Estimated by a model fitted to DFT

| Formula | Case | Method | Hopping barrier for long-range diffusion [eV] |
|---|---|---|---|
| SiC | Cl on the Si site paired with a Si vacancy with charge -1, 3C | estimated r2SCAN | 4.65 |